Surrogate-model predictions

Task: estimate the ML-r2SCAN+rVV10 result for a CuPd(110)/SnO(001) stack (remark: this method failed a lab check: a work of adhesion's change between two substrates).
Answer: work of separation 1.81 J/m²

Q: What does ML-r2SCAN+rVV10 give for a GdGaO3(110)/RhF3(01-12) stack?
A: The work of separation is 2.25 J/m².

Task: estimate the ML-r2SCAN+rVV10 result for P63/mcm Zr5Si3(10-10) on Pm-3m Ba3SnO(110).
Answer: work of separation 1.44 J/m²

Q: What does ML-r2SCAN+rVV10 give for a TaSi2(10-10)/Pd(110) stack?
A: The work of separation is 5.1 J/m².

Task: estimate the ML-r2SCAN+rVV10 result for Ia-3 Lu2O3(110) on Ia-3 Dy2O3(110).
Answer: work of separation 2.88 J/m²

Task: estimate the ML-r2SCAN+rVV10 result for a La2BiO2(103)/HfH2(101) stack.
Answer: work of separation 1.31 J/m²

Q: What does ML-r2SCAN+rVV10 give for a Ta2N(11-2-1)/Li(110) stack?
A: The work of separation is 2.33 J/m².

Q: What does ML-r2SCAN+rVV10 give for P6/mmm YSi2(10-11) on P-3m1 La2O2S(0001) (remark: this method failed a lab check: work of separation)?
A: The work of separation is 0.91 J/m².

Q: What does ML-r2SCAN+rVV10 give for a Na2Se(110)/AlP(110) stack?
A: The work of separation is 0.68 J/m².

Task: estimate the ML-r2SCAN+rVV10 result for a Lu(0001)/LaP(100) stack (remark: this method failed a lab check: work of separation).
Answer: work of separation 2.02 J/m²

Q: What does ML-r2SCAN+rVV10 give for Au(001) on C(001) (diamond structure) (remark: this method failed its lab check)?
A: The work of separation is 2.25 J/m².

Q: What does ML-r2SCAN+rVV10 give for a TaB(001)/SnSe(100) [Pnma] stack (remark: this method failed a lab check: work of separation)?
A: The work of separation is 1.85 J/m².

Task: estimate the ML-r2SCAN+rVV10 result for a Ba3P4(010)/UO3(100) stack.
Answer: work of separation 1.2 J/m²

Task: estimate the ML-r2SCAN+rVV10 result for Fm-3m Au(100) on C2/c SnNb2O6(100) (remark: this method failed a lab check: work of separation).
Answer: work of separation 0.82 J/m²

Q: What does ML-r2SCAN+rVV10 give for an In(001)/Rh2P(110) stack?
A: The work of separation is 2.56 J/m².

Q: What does ML-r2SCAN+rVV10 give for an AgBr(100)/SrF2(111) stack?
A: The work of separation is 0.34 J/m².

Q: What does ML-r2SCAN+rVV10 give for R-3m Bi3Se4(0001) on I4/mmm WSi2(110)?
A: The work of separation is 1.47 J/m².

Q: What does ML-r2SCAN+rVV10 give for a Cr(110)/Hf2Si(211) stack?
A: The work of separation is 3.59 J/m².

Q: What does ML-r2SCAN+rVV10 give for P63/mmc Mg(10-11) on Pm-3m NbO(100)?
A: The work of separation is 2.14 J/m².

Task: estimate the ML-r2SCAN+rVV10 result for a Sr3SnO(100)/TiRu(111) stack.
Answer: work of separation 2.51 J/m²

Task: estimate the ML-r2SCAN+rVV10 result for Pm-3m LaPb3(110) on P-6m2 NbN(10-10).
Answer: work of separation 1.54 J/m²

Q: What does ML-r2SCAN+rVV10 give for a RuO2(100)/NiB(111) stack?
A: The work of separation is 2.03 J/m².

Q: What does ML-r2SCAN+rVV10 give for a CoPt(001)/Ir3Si4(100) stack?
A: The work of separation is 4.31 J/m².

Q: What does ML-r2SCAN+rVV10 give for a HfSe3(001)/BaWO4(001) stack?
A: The work of separation is 0.27 J/m².